Machine-learning estimates, not calculations

Calculations on a fcc Al(100)/cubic BaO(100) junction with surrogate r2SCAN+rVV10 (remark: this method failed a lab check: work of separation) yield a work of separation of 1 J/m².